Neural-network predictions for real and hypothetical materials:

Calculations on Mg₃Ra₃Li₂K₄H₁₈ [P3̄m1, #164] with ML-r²SCAN yield an electronic dielectric permittivity ε_el (r2SCAN meta-GGA) of 3.49.
With ML-r2SCAN+U+rVV10 and HSE06, we obtain for CoRb₃Cl₅ [I4/mcm, #140] an ε_∞ of 2.55.
With ML-r²SCAN, we obtain for PdCuBiS₃ [P2₁2₁2₁, #19] an electronic dielectric permittivity ε_el (r2SCAN meta-GGA) of 17.7.
With ML-HSE, we obtain for C₁₃H₂₂O₂ [P2₁, #4] an ε_∞ of 2.41.
Calculations on As4WBr10F24 [P-1] with ML-r2SCAN+rVV10 and HSE06 yield an ε_∞ of 2.66.
With ML-r²SCAN, we obtain for AlScCa₃Sb₄ [Pnma, #62] an electronic dielectric permittivity ε_el (r2SCAN meta-GGA) of 11.0.
Calculations on Ca₂Si₃O₈ [R3̄, #148] with ML-r²SCAN yield an electronic dielectric permittivity ε_el (r2SCAN meta-GGA) of 3.03.
With ML-HSE, we obtain for HgAg₂SiTe₂S₂ [C2, #5] an ε_∞ of 7.88.